Estimated by a model fitted to DFT

compound & space group & case & theory & result \\
\hline
α-quartz SiO$_{2}$ & P3$_{2}$21, #154 & As-Mg pair (As$_{\mathrm{O}}$–Mg$_{\mathrm{Si}}$) & surrogate HSE06 & binding energy (positive if they attract) (between neutral defects) 5.26 eV \\
HfZrO4 & Pc & Al on Hf's site next to W on Hf's site, an ordered alloy & ML-estimated HSE06 & binding energy (positive if they attract) (Fermi level at the conduction band's bottom) -0.28 eV \\
cubic diamond (C) & - & Al-F pair (Al$_{\mathrm{C}}$–F$_{\mathrm{i}}$) & ML-HSE06 & binding energy (positive if they attract) (Al_C(+1) + F_i(-1) → Al_C–F_i(0)) 2.94 eV \\
wurtzite GaN & P63mc & Ba on Ga's site next to Cd on Ga's site & ML-HSE06 & binding energy (positive if they attract) (Ba_Ga(+1) + Cd_Ga(0) → Ba_Ga–Cd_Ga(+1)) 0.44 eV \\
4H-SiC & - & Al-Ni pair (Al$_{\mathrm{C}}$–Ni$_{\mathrm{i}}$) & estimated HSE06 & binding energy (positive if they attract) (between neutral defects) 1.18 eV \\
rutile SnO$_{2}$ & P4$_{2}$/mnm, #136 & Ca-F pair (Ca$_{\mathrm{Sn}}$–F$_{\mathrm{O}}$) & ML-predicted HSE06 & binding energy (positive if they attract) (Ca_Sn(0) + F_O(+1) → Ca_Sn–F_O(+1)) 0.94 eV \\
rutile GeO2 & P42/mnm & Cd on Ge's site next to interstitial C & estimated HSE06 & binding energy (positive if they attract) (Cd_Ge(-2) + C_i(+2) → Cd_Ge–C_i(0)) 2.47 eV \\
InGaZnO$_{4}$ & P2/m, #10 & Be-vacancy pair (Be$_{\mathrm{Ga}}$–V$_{\mathrm{In}}$), an ordered alloy & ML-HSE06 & binding energy (positive if they attract) (between neutral defects) 0.7 eV \\
diamond-cubic Ge & Fd$\bar{3}$m, #227 & Fe-Cl pair (Fe$_{\mathrm{Ge}}$–Cl$_{\mathrm{i}}$) & ML-estimated HSE06 & binding energy (positive if they attract) (Fe_Ge(0) + Cl_i(+1) → Fe_Ge–Cl_i(+1)) 0.69 eV \\
BN & F-43m & interstitial H next to interstitial Li & estimated HSE06 & binding energy (positive if they attract) (Fermi level at mid-gap) -0.01 eV \\
baddeleyite-type HfO$_{2}$ & - & W-W pair (W$_{\mathrm{Hf}}$–W$_{\mathrm{Hf}}$) & ML-predicted HSE06 & binding energy (positive if they attract) (W_Hf(0) + W_Hf(0) → W_Hf–W_Hf(0)) 0.17 eV \\
wurtzite AlN & P6$_{3}$mc, #186 & Li-Ni pair (Li$_{\mathrm{Al}}$–Ni$_{\mathrm{Al}}$) & ML-estimated HSE06 & binding energy (positive if they attract) (Li_Al(-1) + Ni_Al(-1) → Li_Al–Ni_Al(-2)) 0.06 eV \\
β-Si$_{3}$N$_{4}$ & - & C-K pair (C$_{\mathrm{Si}}$–K$_{\mathrm{i}}$) & ML-estimated HSE06 & binding energy (positive if they attract) (Fermi level at mid-gap) 0.77 eV \\
cuprite (Cu$_{2}$O) & - & Mg-Nb pair (Mg$_{\mathrm{Cu}}$–Nb$_{\mathrm{Cu}}$) & ML-HSE06 & binding energy (positive if they attract) (Mg_Cu(+1) + Nb_Cu(+1) → Mg_Cu–Nb_Cu(+2)) -0.15 eV \\
2H-WS$_{2}$ & - & Sb-Ta pair (Sb$_{\mathrm{W}}$–Ta$_{\mathrm{W}}$) & surrogate HSE06 & binding energy (positive if they attract) (Sb_W(-1) + Ta_W(-1) + h⁺ → Sb_W–Ta_W(-1)) -0.22 eV \\
bixbyite In2O3 & Ia-3 & Mo on In's site next to interstitial H & ML-predicted HSE06 & binding energy (positive if they attract) (Mo_In(+3) + H_i(+1) → Mo_In–H_i(+4)) -0.93 eV \\
CaF2 & Fm-3m & Sc on Ca's site next to interstitial Cl & surrogate HSE06 & binding energy (positive if they attract) (Sc_Ca(0) + Cl_i(-1) → Sc_Ca–Cl_i(-1)) 0.55 eV \\
diamond cubic Si & Fd-3m & Pd on Si's site next to interstitial Li & ML-estimated HSE06 & binding energy (positive if they attract) (between neutral defects) 0.97 eV \\
theta-Al$_{2}$O$_{3}$ & C2/m, #12 & Hf-Mo pair (Hf$_{\mathrm{Al}}$–Mo$_{\mathrm{Al}}$) & ML-HSE06 & binding energy (positive if they attract) (Fermi level at mid-gap) -0.21 eV \\
zinc-blende Si$_{0.5}$Ge$_{0.5}$ & - & In-O pair (In$_{\mathrm{Si}}$–O$_{\mathrm{i}}$), an ordered alloy & ML-estimated HSE06 & binding energy (positive if they attract) (between neutral defects) -0.06 eV \\
hafnon (HfSiO$_{4}$) & - & Sn-Sn pair (Sn$_{\mathrm{Si}}$–Sn$_{\mathrm{Si}}$) & estimated HSE06 & binding energy (positive if they attract) (between neutral defects) -0.11 eV \\
2H-WSe$_{2}$ & P6$_{3}$/mmc, #194 & Nb-Sb pair (Nb$_{\mathrm{W}}$–Sb$_{\mathrm{W}}$) & ML-HSE06 & binding energy (positive if they attract) (Fermi level at the conduction band's bottom) -0.51 eV \\
hexagonal La$_{2}$O$_{3}$ & - & Zr-Ni pair (Zr$_{\mathrm{La}}$–Ni$_{\mathrm{i}}$) & estimated HSE06 & binding energy (positive if they attract) (Zr_La(-1) + Ni_i(0) → Zr_La–Ni_i(-1)) 0.71 eV \\
sinoite (Si$_{2}$N$_{2}$O) & - & N-Y pair (N$_{\mathrm{Si}}$–Y$_{\mathrm{Si}}$) & ML-predicted HSE06 & binding energy (positive if they attract) (N_Si(+1) + Y_Si(0) → N_Si–Y_Si(+1)) 1.46 eV \\
tetragonal SrTiO$_{3}$ & I4/mcm, #140 & Mg-Zr pair (Mg$_{\mathrm{Sr}}$–Zr$_{\mathrm{Sr}}$) & surrogate HSE06 & binding energy (positive if they attract) (Fermi level at mid-gap) 0.04 eV \\
C-type Y$_{2}$O$_{3}$ & - & C-Si pair (C$_{\mathrm{Y}}$–Si$_{\mathrm{Y}}$) & ML-predicted HSE06 & binding energy (positive if they attract) (C_Y(-3) + Si_Y(-1) → C_Y–Si_Y(-4)) 1.76 eV \\
zinc-blende InP & - & As-vacancy pair (As$_{\mathrm{In}}$–V$_{\mathrm{In}}$) & ML-HSE06 & binding energy (positive if they attract) (As_In(+1) + v_In(-1) → As_In–v_In(0)) 1.37 eV \\
zinc-blende GaAs & - & Li-Mg pair (Li$_{\mathrm{Ga}}$–Mg$_{\mathrm{Ga}}$) & ML-estimated HSE06 & binding energy (positive if they attract) (Li_Ga(-1) + Mg_Ga(-1) → Li_Ga–Mg_Ga(-2)) -0.13 eV \\
baddeleyite (ZrO$_{2}$) & - & Ga-Mo pair (Ga$_{\mathrm{Zr}}$–Mo$_{\mathrm{Zr}}$) & surrogate HSE06 & binding energy (positive if they attract) (Ga_Zr(-1) + Mo_Zr(+1) → Ga_Zr–Mo_Zr(0)) 0.4 eV \\
β-Ga$_{2}$O$_{3}$ & C2/m, #12 & Sr-Zr pair (Sr$_{\mathrm{Ga}}$–Zr$_{\mathrm{Ga}}$) & surrogate HSE06 & binding energy (positive if they attract) (Fermi level at the host's own trapped hole's level) -0.12 eV \\